Calculated results with some random noise added

monoclinic HfO2, Ba on Hf's site next to Ta on Hf's site
functional: approximate HSE06
-1/-2 thermodynamic level below the CBM: 0.49 eV

α-quartz SiO2, C at an O site
functional: approximate HSE06
transition level below conduction band (0/-1): 2.81 eV

4H-SiC, O_C substitutional defect next to a single O atom replacing C
functional: approximate HSE06
remark: O_C–O_C(+4) may not be converged
distance of the +4/+2 level below the conduction band: 2.44 eV

α-Al2O3, nearest-neighbor pair of Mg on the Al site and a Ga atom occupying an Al site
functional: approximate HSE06
depth of the +2/+1 level below the CBM: 7.7 eV